Estimated by a model fitted to DFT

Mn at an interstitial site next to Pd occupying one Si site in diamond cubic Si [Fd-3m] was studied in ML-estimated HSE06, where its E_B (neutral) equals 1.56 eV.
The Al_Sc-V_Sc complex in cubic Sc2O3 [Ia-3] was studied in ML-HSE06, where its binding energy (positive if they attract) (Fermi level at the conduction band's bottom) equals 0.26 eV.